Surrogate-model predictions

ML-estimated DFT-r2SCAN run on SiC (space group F-43m), Ti migration by the interstitial mechanism, 3C, charge +1 finished: migration barrier = 2.64 eV
ML-estimated DFT-HSE06 run on monoclinic HfO2, W–C complex (W_Hf–C_Hf) finished: binding energy for (C_Hf–W_Hf)⁻³ from C_Hf⁻² + W_Hf⁻¹ (positive = bound) = 0.67 eV
surrogate DFT-HSE06 run on beta-Ga2O3, Zr–P complex (Zr_Ga–P_O) finished: binding energy for (P_O–Zr_Ga)⁰ from P_O⁻¹ + Zr_Ga⁺¹ (positive = bound) = 0.1 eV